At the ML-r²SCAN+rVV10 level, amorphous Hf50La37Ta13 oxide (remark: a learned potential made the glass) shows a density of 8.02 g/cm³.
At the ML-DFT-r2SCAN level, amorphous Co33W46Nb15Ge6 (remark: a learned potential made the glass) shows a density of 14.09 g/cm³.
According to ML-DFT-r2SCAN, amorphous Fe64Si23Ta7P6 (remark: a learned potential made the glass) has a density of 7.71 g/cm³.
At the ML-r²SCAN+rVV10 level, amorphous Si43Al33B24 oxide (remark: a learned potential made the glass) shows a density of 2.31 g/cm³.
At the ML-r²SCAN+rVV10 level, melt-quenched amorphous WO3-doped SiO2 (11 mol% WO3) (remark: a learned potential made the glass) shows a density of 2.74 g/cm³.
According to ML-r²SCAN+rVV10, amorphous Y94N6 oxide (remark: a learned potential made the glass) has a density of 5.09 g/cm³.
At the ML-r²SCAN+rVV10 level, glassy Sn₀.₄₁Te₀.₃₈La₀.₂₁O₁.₈₉₅ (remark: a learned potential made the glass) shows a density of 5.94 g/cm³.
At the ML-r²SCAN+rVV10 level, glassy Ga₄₁Se₁₅Te₄₄ (remark: a learned potential made the glass) shows a density of 5.22 g/cm³.
At the ML-r²SCAN+rVV10 level, glassy Hf₀.₇₃Si₀.₂₃Al₀.₀₄O₁.₉₈ (remark: a learned potential made the glass) shows a density of 7.56 g/cm³.
At the ML-DFT-r2SCAN level, melt-quenched amorphous Co₁₅Fe₇₂Nb₁₃ (remark: a learned potential made the glass) shows a density of 8.04 g/cm³.
At the ML-DFT-r2SCAN level, melt-quenched amorphous B₃₈Fe₅₉Hf₃ (remark: a learned potential made the glass) shows a density of 7.43 g/cm³.
At the ML-r²SCAN+rVV10 level, amorphous Al61Hf30Si9 oxide (remark: a learned potential made the glass) shows a density of 5.37 g/cm³.
At the ML-r²SCAN+rVV10 level, glassy Ta₀.₅₂Si₀.₂₆Hf₀.₂₂O₂.₂₆ (remark: a learned potential made the glass) shows a density of 6.45 g/cm³.
According to ML-r²SCAN+rVV10, amorphous La56Bi40Se4 oxide (remark: a learned potential made the glass) has a density of 6.94 g/cm³.
At the ML-r²SCAN+rVV10 level, glassy Nb₀.₉₃B₀.₀₇O₂.₄₃ (remark: a learned potential made the glass) shows a density of 4.02 g/cm³.
At the ML-DFT-r2SCAN level, amorphous B38Mo32W19Si11 (remark: a learned potential made the glass) shows a density of 10.12 g/cm³.